Q: What does ML-r²SCAN+D4 give for BrLi (P4/nmm)?
A: The static permittivity is 6.52.

Task: estimate the ML-r²SCAN+U result for CaMnO3 (P6_3cm) (remark: without LO-TO splitting).
Answer: top optical phonon 721 cm⁻¹

Task: estimate the ML-r²SCAN result for a neutral La monovacancy in CaIn3La5 (P-62m) (in the lanthanum-rich limit).
Answer: defect formation energy 1.34 eV

Q: What does ML-r²SCAN give for ordered MoGe1.5Si0.5 (P4mm)?
A: The plasma energy in r2SCAN is 2.19 eV.

Q: What does ML-r²SCAN give for Sr and Zn on each other's sites in SrZnSi4O10 (R3m) (charge: 0)?
A: The energy to exchange two nearby atoms is 2.72 eV.

Q: What does ML-r²SCAN give for BiLaO6Ti (P312)?
A: The static permittivity is 25.0.

Q: What does ML-r²SCAN give for Rb3AgF6 (P21/c)?
A: The hole mass is 20.5 m_e.

Q: What does ML-r²SCAN give for Cs2H6LiRh (P-3m1)?
A: The hole mass is 27.3 m_e.